Estimated by a model fitted to DFT

- InGaAs2 (P-4m2), Hf migration by the interstitial mechanism, ordered zinc-blende, charge +4: surrogate HSE06 migration barrier 1.75 eV
- SiC (P63mc, #186), vacancy-assisted diffusion of substitutional gold on silicon sites, 4H, -2 charge state: ML-r2SCAN migration barrier 3.34 eV
- aluminum arsenide (AlAs), niobium diffusing interstitially, +2 charge state: surrogate HSE06 migration barrier 2 eV
- zirconium oxide (ZrO2) (P42/nmc, #137), rhenium diffusing interstitially, tetragonal, +3 charge state: estimated HSE06 migration barrier 2.61 eV